compound	functional	remark	gate threshold voltage shift [V]
a-SiO2/(V,Mg)Ox/a-HfO2 (V:Mg = 75:25 in the interlayer)	ML-r²SCAN	a learned potential made the glass; this method failed a lab check; the HfO2 is largely crystalline	-0.198
a-SiO2/(Rb,La)Ox/a-HfO2 (Rb:La = 75:25 in the interlayer)	ML-r²SCAN	a learned potential made the glass; this method failed a lab check; the HfO2 is largely crystalline	-1.813
a-SiO2/(Ba,In)Ox/a-HfO2 (Ba:In = 75:25 in the interlayer)	ML-r²SCAN	a learned potential made the glass; this method failed a lab check; the HfO2 is largely crystalline	-1.149
a-SiO2/a-HfO2 (Sc oxide layer)	ML-r²SCAN	a learned potential made the glass; this method failed a lab check; the HfO2 is largely crystalline	-0.118